Machine-learning estimates for possibly hypothetical materials (not first-principles results)

Calculations on Tl2U2S5 (Cmce) with ML-r²SCAN+rVV10 yield a hole effective mass m_h* of 4.6 mₑ.
With ML-r2SCAN, we obtain for Ca3Ge2PdO6 (C2/m) a hole effective mass m_h* of 1.65 mₑ.